Estimates for ideal, clean interfaces

When hexagonal NbN(10-10) on a cubic TbHg(100) substrate is calculated with estimated r2SCAN+rVV10, the work of separation is 3.08 J/m2. We ran estimated r2SCAN+rVV10 on tetragonal Y2BiO2(001) on a tetragonal Mn3Ga(001) substrate and found that its work of separation is 2.6 J/m2. When cubic Mo3Ga(111) on a trigonal HfTe2(0001) substrate is calculated with estimated r2SCAN+rVV10, the work of separation is 1.76 J/m2. When rock-salt TbN(100) on a cubic ZrO2(110) substrate is calculated with estimated r2SCAN+rVV10, the work of separation is 2.17 J/m2. We ran estimated r2SCAN+rVV10 on orthorhombic IrSi(101) on a rhombohedral KPrO2(10-14) substrate (remark: this method failed a lab check: work of separation) and found that its work of separation is 1.04 J/m2. When Pbam Ti9Se2(010) on Fm-3m BaTe(100) is calculated with estimated r2SCAN+rVV10 (remark: this method failed a lab check: work of separation), the work of separation is 0.9 J/m2. When cubic PbS(111) on a cubic AlAs(111)A substrate is calculated with estimated r2SCAN+rVV10, the work of separation is 0.58 J/m2. When I4/mmm Ba2SnO4(001) on R-3m Ba3V2O8(0001) is calculated with estimated r2SCAN+rVV10, the work of separation is 0.53 J/m2. We ran estimated r2SCAN+rVV10 on Pnma ZrGe(001) on P42/mnm MgH2(100) (remark: this method failed a lab check: work of separation) and found that its work of separation is 1.19 J/m2. We ran estimated r2SCAN+rVV10 on monoclinic ZnAs2(100) on a cubic ZnS(100) substrate and found that its work of separation is 0.72 J/m2. When P63/mmc K3Bi(0001) on F-43m CdSe(110) is calculated with estimated r2SCAN+rVV10, the work of separation is 0.49 J/m2. We ran estimated r2SCAN+rVV10 on fcc Ni(111) on a stannite Cu2CdGeTe4(001) substrate (remark: this method failed a lab check: work of separation) and found that its work of separation is 1.93 J/m2. We ran estimated r2SCAN+rVV10 on cubic TbHg(100) on a tetragonal Sn(110) substrate and found that its work of separation is 2.41 J/m2. We ran estimated r2SCAN+rVV10 on cubic ZnS(110) on a tetragonal BaWO4(001) substrate and found that its work of separation is 0.46 J/m2. We ran estimated r2SCAN+rVV10 on orthorhombic Cu2CdGeS4(110) on a tetragonal PtS(110) substrate and found that its work of separation is 0.93 J/m2. We ran estimated r2SCAN+rVV10 on Fm-3m LaBi(100) on P4/nmm PrOCl(001) (remark: this method failed a lab check: work of separation) and found that its work of separation is 0.32 J/m2. When C2/m TaSb2(10-1) on R-3m AgScO2(11-20) is calculated with estimated r2SCAN+rVV10 (remark: this method failed a lab check: work of separation), the work of separation is 0.65 J/m2. When tetragonal NbTe4(100) on a rock-salt LaBi(100) substrate is calculated with estimated r2SCAN+rVV10, the work of separation is 0.72 J/m2. We ran estimated r2SCAN+rVV10 on D022 NbGa3(101) on a cubic BeS(110) substrate (remark: this method failed a lab check: work of separation) and found that its work of separation is 1.12 J/m2. We ran estimated r2SCAN+rVV10 on tetragonal ZnF2(100) on an orthorhombic AlTaO4(010) substrate and found that its work of separation is 1.2 J/m2. We ran estimated r2SCAN+rVV10 on Fm-3m Pt(110) on F-43m LiZnP(110) (remark: this method failed a lab check: work of separation) and found that its work of separation is 3.18 J/m2. When fcc Pt(111) on a pyrite-type PdAs2(111) substrate is calculated with estimated r2SCAN+rVV10, the work of separation is 3.34 J/m2. We ran estimated r2SCAN+rVV10 on hexagonal AuSn(10-11) on a cubic SrTl(110) substrate and found that its work of separation is 1.66 J/m2. We ran estimated r2SCAN+rVV10 on Pm-3m BaNbO3(111) on P6/mmm YB2(10-11) and found that its work of separation is 3.21 J/m2.